Surrogate-model predictions

Task: estimate the estimated DFT-HSE06 result for an interstitial hydrogen atom neighboring boron substituting for hafnium in monoclinic hafnium oxide [P21/c].
Answer: binding energy (positive if they attract) (B_Hf(0) + H_i(+1) → B_Hf–H_i(+1)) 1.03 eV

Task: estimate the estimated DFT-HSE06 result for B on C's site next to Zn on C's site in 3C-SiC [F-43m].
Answer: binding energy (positive if they attract) (B_C(0) + Zn_C(+1) → B_C–Zn_C(+1)) 1.35 eV